Estimated by a model fitted to DFT

{"formula": "IGZO (InGaZnO4)", "sg": "No. 10", "case": "Fe interstitial adjacent to Ge substituting for Zn, an ordered alloy", "xc": "ML-predicted HSE06", "remark": "shallow levels aren't counted", "(4+/3+) transition level above the valence band [eV]": 1.08}
{"formula": "ordered Hf0.5Zr0.5O2", "sg": "No. 7", "case": "Re substituting for Zr adjacent to Mg substituting for Hf, an ordered alloy", "xc": "ML-HSE06", "remark": "shallow levels aren't counted", "(+/0) donor level below the conduction band [eV]": 2.75}
{"formula": "alpha-Al2O3", "sg": "R-3c", "case": "I on O's site next to a vacancy of O", "xc": "surrogate HSE06", "remark": "shallow levels aren't counted", "(0/-) acceptor level above the valence band [eV]": 6.86}
{"formula": "sinoite (disilicon dinitride oxide)", "case": "Li interstitial adjacent to F substituting for O", "xc": "ML-HSE06", "remark": "shallow levels aren't counted", "(0/2-) transition level above the valence band [eV]": 6.02}
{"formula": "gallium phosphide (GaP)", "case": "Zr substituting for Ga adjacent to Cd substituting for Ga", "xc": "ML-predicted HSE06", "E_b (Cd_Ga⁻ + Zr_Ga⁰ ⇌ (Cd_Ga-Zr_Ga)⁻, positive if bound) [eV]": 0.13}
{"formula": "ceria (CeO2)", "sg": "No. 225", "case": "Ce vacancy defect adjacent to F substituting for O", "xc": "ML-estimated HSE06", "remark": "shallow levels aren't counted", "(+/0) donor level above the valence band [eV]": 1.13}
{"formula": "monoclinic hafnium oxide", "case": "Ti substituting for Hf adjacent to P substituting for O", "xc": "surrogate HSE06", "remark": "shallow levels aren't counted", "(7+/5+) transition level below the conduction band [eV]": 4.56}
{"formula": "tetragonal SrTiO3", "sg": "I4/mcm", "case": "Na on Ti's site next to W on Ti's site", "xc": "ML-HSE06", "E_b (E_F at the CBM, positive if bound) [eV]": 0}
{"formula": "tungstenite (tungsten disulfide)", "sg": "No. 194", "case": "Mo substituting for W adjacent to As substituting for S", "xc": "ML-HSE06", "E_b (E_F at the VBM, positive if bound) [eV]": -0.02}
{"formula": "calcium fluoride (CaF2)", "sg": "No. 225", "case": "interstitial Y (Y_i) diffusion, fluorite-type, +3 charge state", "xc": "ML-predicted HSE06", "migration barrier [eV]": 2.8}
{"formula": "C", "sg": "Fd-3m", "case": "Si on C's site next to interstitial Mn", "xc": "ML-predicted HSE06", "remark": "shallow levels aren't counted", "(2+/+) double donor level above the valence band [eV]": 1.77}
{"formula": "c-boron nitride", "case": "P substituting for N adjacent to Lu substituting for B", "xc": "ML-HSE06", "E_b (Lu_B⁺ + P_N⁺ ⇌ (Lu_B-P_N)²⁺, positive if bound) [eV]": 1.2}